Machine-learning estimates for real and hypothetical materials.

We ran ML-r2SCAN meta-GGA on Cr2V4Si3C3 in #10 and found that its shear modulus is 130 GPa. We ran ML-r2SCAN+rVV10 on GdCeI2F2 in #166 and found that its shear modulus is 16.5 GPa. We ran ML-r2SCAN meta-GGA on Mn3Au2RhMg3 in #189 and found that its shear modulus is 41.7 GPa. We ran ML-r2SCAN meta-GGA on Sc2MoZn16 in R3m and found that its shear modulus is 56 GPa. We ran ML-r2SCAN meta-GGA on Y3Mn8Al3Ir10 in R-3m and found that its shear modulus is 83 GPa. When ErPS in Pnma is calculated with ML-r2SCAN meta-GGA, the shear modulus is 61 GPa. When ordered Mg3In0.5Al0.5 in #123 is calculated with ML-r2SCAN meta-GGA, the shear modulus is 25.0 GPa. We ran ML-r2SCAN meta-GGA on Fe2BaDy2 in #71 and found that its shear modulus is 16.8 GPa. When Rh6LaSiAs3 in #187 is calculated with ML-r2SCAN meta-GGA, the shear modulus is 72 GPa. We ran ML-r2SCAN+rVV10 on CdTa2F12 in Cm and found that its shear modulus is 10.1 GPa. When ordered MgTe0.5Se0.5 in #62 is calculated with ML-r2SCAN meta-GGA, the shear modulus is 14.2 GPa. When Cu3Sc2O6 in #191 is calculated with ML-r2SCAN+U, the shear modulus is 39.0 GPa.